Estimates, from a fitted model

Columns: ML-estimated band gap [electronvolts]; ML-estimated thermal conductivity [W/(m K)]
CsYZnS3 (cesium yttrium zinc sulfide) (Cmcm) | 3.34 1.32
CeSiTe0.12O3.88 | 3.46 3.53
MgHg2ZnTe4 | 1.00 0.80
AgLaSe2 (silver lanthanum selenide) | 1.74 0.92
Sr2HgTeO6 | 3.03 1.73
Al0.45Ta2.55Br7 | 1.16 0.98
Na2Zn8InP7 | 1.34 1.92
Cu3GeN4 (Pmn21) | 1.35 10.8
Sr2LaPO6 | 6.01 1.77
K0.92Rb0.08Br (potassium rubidium bromide) | 7.08 2.29
Er0.95Ho0.05HO | 4.01 3.08
CaCu(PO3)4 | 3.58 3.04
Be2Mn3H10 (beryllium manganese hydride) | 2.92 7.3
MgGa2SiS6 | 3.68 1.58
NiSi1.9Sn0.1P3 | 0.71 9.5
K0.9Na0.1Bi3S5 (potassium sodium bismuth sulfide) | 1.15 0.72
Ag0.2Li0.8Cu2F6 (silver lithium copper fluoride) | 2.60 2.23
Sr7In4Se13 (strontium indium selenide) | 2.24 0.71
SrCl1.9I0.1 | 7.04 1.30
CsAsPbO4 | 3.93 1.06
EuGa2Te3.6S0.4 | 1.30 1.02
Ga1.27Cr0.73O3 | 3.42 6.6
O7SbB3 | 4.96 6.6
Bi0.05Sb0.95SeBr | 1.79 0.80
RbZn1.84Ni0.16BCl2O3 | 5.52 2.15
Bi1.6Sc0.4S3 (bismuth scandium sulfide) | 0.95 0.73
Rb2Cd(GeSe3)2 | 2.17 0.61
Sn0.4Al0.6 intermetallic | 0.61 16.7
CdBiIO2 (P21/m) | 2.62 1.05
Ba2Cu2P3NF4 | 1.37 1.53
CsGeGaS4 | 3.47 1.31
SrIr2O5 (strontium iridium oxide) (Pccn) | 0.26 5.5